Surrogate-model predictions

Task: estimate the ML-predicted HSE result for the oxygen-arsenic pair (O_N–As_N) in c-BN.
Answer: E_b (energy cost of separating the pair) for E_F = E_v + E_g/2 0.06 eV

Q: What does ML-predicted HSE give for Re on Ga's site next to Re on Ga's site in zinc-blende GaAs [F-43m]?
A: The E_b (energy cost of separating the pair) for (Re_Ga–Re_Ga) (q = +2) from Re_Ga (q = +1) + Re_Ga (q = +1) is 0.13 eV.

Task: estimate the surrogate HSE result for the copper-lithium pair (Cu_i–Li_La) in hexagonal La2O3 [P-3m1].
Answer: E_b (energy cost of separating the pair) for neutral pair from neutral constituents 5.84 eV

Task: estimate the ML-estimated HSE result for Si on O's site next to Y on Al's site in theta-Al2O3 [C2/m].
Answer: E_b (energy cost of separating the pair) for neutral pair from neutral constituents 0.3 eV

Q: What does estimated HSE give for the nickel-nitrogen pair (Ni_i–N_i) in polar orthorhombic HfO2 [Pca21]?
A: The E_b (energy cost of separating the pair) for (N_i–Ni_i) (q = -1) from N_i (q = -1) + Ni_i (q = 0) is 0.59 eV.

Task: estimate the ML-predicted HSE result for interstitial Li next to interstitial O in β-Ga2O3 [C2/m].
Answer: E_b (energy cost of separating the pair) for n-type limit, E_F = E_c 1.68 eV

Task: estimate the ML-predicted HSE result for the fluorine-carbon pair (F_N–C_Ga) in wurtzite GaN [P63mc].
Answer: E_b (energy cost of separating the pair) for (C_Ga–F_N) (q = 0) from C_Ga (q = +1) + F_N (q = 0) + e⁻ 2.12 eV

Task: estimate the ML-estimated HSE result for the fluorine-magnesium pair (F_i–Mg_Si) in 4H-SiC.
Answer: E_b (energy cost of separating the pair) for (Mg_Si–F_i) (q = -1) from Mg_Si (q = -2) + F_i (q = +1) 2.17 eV

Task: estimate the estimated HSE result for the lithium-barium pair (Li_Al–Ba_Al) in w-AlN.
Answer: E_b (energy cost of separating the pair) for (Ba_Al–Li_Al) (q = -3) from Ba_Al (q = -1) + Li_Al (q = -2) -0.61 eV

Task: estimate the ML-estimated HSE result for Si on Cd's site next to Ta on Cd's site in zinc-blende CdTe [F-43m].
Answer: E_b (energy cost of separating the pair) for n-type limit, E_F = E_c 0.2 eV

Task: estimate the ML-predicted HSE result for the chlorine-manganese pair (Cl_i–Mn_Zr) in monoclinic ZrO2 [P21/c].
Answer: E_b (energy cost of separating the pair) for (Mn_Zr–Cl_i) (q = +3) from Mn_Zr (q = +2) + Cl_i (q = +1) 0.07 eV

Q: What does ML-estimated HSE give for the iron-antimony pair (Fe_i–Sb_Ge) in diamond-cubic Ge [Fd-3m]?
A: The E_b (energy cost of separating the pair) for (Sb_Ge–Fe_i) (q = +1) from Sb_Ge (q = +1) + Fe_i (q = 0) is 0.02 eV.

Task: estimate the ML-estimated HSE result for Sn on Si's site next to interstitial Ni in Si2N2O [Cmc21].
Answer: E_b (energy cost of separating the pair) for (Sn_Si–Ni_i) (q = 0) from Sn_Si (q = 0) + Ni_i (q = 0) 0.61 eV

Q: What does surrogate HSE give for the vacancy-tungsten pair (v_Zr–W_Hf) in monoclinic ordered Hf0.5Zr0.5O2 [Pc] (ordered alloy)?
A: The E_b (energy cost of separating the pair) for (W_Hf–v_Zr) (q = +1) from W_Hf (q = +2) + v_Zr (q = -1) is 0.79 eV.

Q: What does ML-HSE give for the platinum-magnesium pair (Pt_Si–Mg_Si) in Si-I?
A: The E_b (energy cost of separating the pair) for neutral pair from neutral constituents is 2.18 eV.

Task: estimate the ML-HSE result for the vacancy-calcium pair (v_Si–Ca_Si) in beta-Si3N4 [P63/m].
Answer: E_b (energy cost of separating the pair) for neutral pair from neutral constituents 3.31 eV

Task: estimate the ML-estimated HSE result for the copper-carbon pair (Cu_i–C_In) in zinc blende InP.
Answer: E_b (energy cost of separating the pair) for (C_In–Cu_i) (q = +2) from C_In (q = +1) + Cu_i (q = +1) 0.04 eV

Task: estimate the estimated HSE result for the nitrogen-boron pair (N_i–B_C) in diamond (C).
Answer: E_b (energy cost of separating the pair) for (B_C–N_i) (q = -2) from B_C (q = -1) + N_i (q = -1) -0.93 eV

Task: estimate the surrogate HSE result for the iron-phosphorus pair (Fe_i–P_O) in low quartz (SiO2).
Answer: E_b (energy cost of separating the pair) for neutral pair from neutral constituents 2.4 eV

Q: What does estimated HSE give for the zinc-silicon pair (Zn_Ga–Si_In) in CuAu-I ordered In0.5Ga0.5As [P-4m2] (ordered alloy)?
A: The E_b (energy cost of separating the pair) for n-type limit, E_F = E_c is 0.32 eV.

Q: What does surrogate HSE give for the chlorine-carbon pair (Cl_Te–C_Zn) in sphalerite ZnTe?
A: The E_b (energy cost of separating the pair) for (C_Zn–Cl_Te) (q = -1) from C_Zn (q = 0) + Cl_Te (q = -1) is 1.55 eV.

Task: estimate the ML-HSE result for the hafnium-copper pair (Hf_In–Cu_In) in bixbyite In2O3 [Ia-3].
Answer: E_b (energy cost of separating the pair) for (Cu_In–Hf_In) (q = +1) from Cu_In (q = 0) + Hf_In (q = +1) 0.14 eV

Q: What does ML-estimated HSE give for the vacancy-germanium pair (v_Sc–Ge_Sc) in cubic Sc2O3 [Ia-3]?
A: The E_b (energy cost of separating the pair) for (Ge_Sc–v_Sc) (q = +1) from Ge_Sc (q = +1) + v_Sc (q = 0) is 0.76 eV.

Q: What does ML-estimated HSE give for the cobalt-boron pair (Co_i–B_Mg) in rock salt MgO?
A: The E_b (energy cost of separating the pair) for (B_Mg–Co_i) (q = -2) from B_Mg (q = -1) + Co_i (q = -1) is 2.73 eV.